ML-r²SCAN predicts that tetragonal Cu2 Hg1 S1 Sn1 Te3 (P4/mmm) has an estimated band gap of 0.00 eV. ML-r²SCAN+U gives monoclinic Mn1 O6 W1 Zn2 (P21/c) an estimated band gap of 1.94 eV. ML-r²SCAN+rVV10 gives tetragonal ordered Ba0.25Ca0.75Se (P4/mmm) an estimated band gap of 2.19 eV. ML-r²SCAN predicts that hexagonal C4 Hf2 Nb1 W1 (P63/mmc) has an estimated band gap of 0.00 eV. ML-r²SCANh predicts that hexagonal O8 Pb3 Sr2 (P63mc) has an estimated band gap of 2.24 eV. ML-r²SCAN+U+rVV10 predicts that monoclinic Ag1 I24 In4 Ni4 Tl3 (C2) has an estimated band gap of 1.23 eV. ML-r²SCAN gives orthorhombic Ag3 Al6 C1 Co2 Rh3 (Pmmm) an estimated band gap of 0.00 eV. ML-r²SCAN+rVV10 gives monoclinic H1 Rh2 (P21/c) an estimated band gap of 0.00 eV.